According to ML-DFT (r2SCAN), rhombohedral Ge<sub>2</sub>MgO<sub>6</sub>Zr (space group #148) has a 13 component of the elastic stiffness tensor in Voigt notation of 71 GPa. According to ML-DFT (r2SCAN), rhombohedral CsO<sub>2</sub>Y (space group #166) has a 12 component of the elastic stiffness tensor in Voigt notation of 52 GPa. At the ML-DFT (r2SCAN) level, the (010) surface of Na2Si2O5 (space group Pbam) shows a predicted surface bandgap E<sub>g</sub> of 4.54 eV. According to ML-DFT (r2SCAN), monoclinic Ba<sub>8</sub>Eu<sub>16</sub>O<sub>35</sub>S<sub>5</sub>Zn<sub>8</sub>(011) surface (space group #4) has a predicted surface bandgap E<sub>g</sub> of 0.04 eV.